Output of a DFT surrogate for known or invented materials (not simulated directly).

[ML-r²SCAN+rVV10] LaVS3 (Cmc21, No. 36): predicted electronic band gap = 0.20 eV
[ML-r²SCAN] AcZr2TeRhO9 (Cc, No. 9): predicted electronic band gap = 2.09 eV
[ML-r²SCAN] Ca23ZrW7PoO48 (P-1, No. 2): predicted electronic band gap = 1.89 eV
[ML-r²SCAN+D4] Hf6Te8Se3O (I4/mmm, No. 139): predicted electronic band gap = 0.00 eV
[ML-r²SCAN] Sr4Zr3Te3MoRh11O31 (P1): predicted electronic band gap = 0.23 eV
[ML-r²SCAN+rVV10] Co3Ni8 (C2/m, No. 12): predicted electronic band gap = 0.00 eV
[ML-r²SCAN+D4] Sb7ZrGe8Te20 (P3m1, No. 156): predicted electronic band gap = 0.00 eV
[ML-r²SCAN] CsAsTeO6 (P312, No. 149): predicted electronic band gap = 3.76 eV